These calculated values have been blurred a little, so none is exact

hafnon (HfSiO4), complex of a single H interstitial and the Ti-on-Hf substitution at nearest-neighbour separation; approximate HSE06; energy released by the reaction Ti_Hf(0) + H_i(+1) → Ti_Hf–H_i(+1) 0.15 eV
rhombohedral LaAlO3, Ca_La-N_O complex; approximate HSE06 (remark: the host may rearrange around Ca_La–N_O(+1); the host may rearrange around N_O(+2)); binding energy (positive if they attract) (Ca_La(-1) + N_O(+2) → Ca_La–N_O(+1)) 0.85 eV
α-quartz SiO2, Zr substituting for Si paired with a Li_i interstitial; approximate HSE06; pair binding energy (Zr_Si(0) + Li_i(+1) → Zr_Si–Li_i(+1)) 0.14 eV
zinc-blende AlAs (space group F-43m), complex of the Be_Al substitutional defect and a vacancy on the Al sublattice at nearest-neighbour separation; approximate HSE06 (remark: Be_Al–v_Al can rearrange into a lower defect; v_Al can rearrange into a lower defect); energy lowering upon pairing, Be_Al(-1) + v_Al(-1) → Be_Al–v_Al(-2) -0.04 eV
InGaZnO4, Pt interstitial in charge state +2, ordered crystalline; approximate r2SCAN; activation energy for migration (along [0 1 0]) 1.79 eV
zinc-blende InP (space group F-43m), complex of one Be atom in place of a host In atom and N at a site normally held by P at nearest-neighbour separation; approximate HSE06; binding energy of the +2 complex 0.12 eV
wurtzite ZnO (space group P63mc), Zn vacancy paired with an extra H atom between lattice sites at nearest-neighbour distance; approximate HSE06; transition level below conduction band (+1/0) 2.3 eV
bixbyite In2O3, N_O substitution paired with interstitial fluorine; approximate HSE06 (remark: N_O–F_i(+1) can rearrange into a lower defect; the host may rearrange around N_O–F_i(+1); N_O–F_i can rearrange into a lower defect; F_i can rearrange into a lower defect); equilibrium binding energy at mid-gap 1.44 eV
monoclinic HfO2 (space group P21/c), W on Hf's site next to interstitial O; approximate HSE06 (remark: W_Hf–O_i(+2) is lower with its parts further apart); +3/+2 ionization level above the VBM 0.48 eV
Si3N4, interstitial B atoms with charge -1, β-phase; approximate r2SCAN; energy barrier for diffusion (excluding formation) (along [0 0 1]) 1.09 eV
rutile (TiO2), Al_Ti-Nb_Ti pair; approximate HSE06 (remark: sensitive to the host's soft mode); energy of the +2/+1 transition above the valence band top -0.17 eV
CuAu-I ordered InGaAs2 (space group P-4m2), zinc replacing a gallium atom paired with a gallium vacancy, an ordered alloy; approximate HSE06 (remark: Zn_Ga–v_Ga(-1) can rearrange into a lower defect; Zn_Ga–v_Ga can rearrange into a lower defect; v_Ga can rearrange into a lower defect); binding energy in the neutral charge state 0.01 eV